Machine-learning estimates, not calculations

Crystal; Theory; Work of separation per unit area [J/m²]
hexagonal Hf₅Ge₃(101̄0)/orthorhombic SRO(010) interface; ML-estimated r²SCAN+rVV10; 4.92